Estimates, from a fitted model

For each compound: ML-estimated band gap [electron volts]; ML-estimated volume per atom [Å³]
Ba1.75Sr0.25PbO4 (I4/mmm): 1.63 17.31
Ca3Fe4V6O24 (P-1): 1.76 13.13
Zr3Ni3Sb3.6P0.4: 0.26 18.28
ZnIn2SiAs4: 1.15 24.4
CsSe2O6: 3.91 18.00
KErCdTe3: 1.79 33.8
Ti0.7Ge0.3O2: 3.15 10.39
Na2CdAg4S4: 1.75 20.7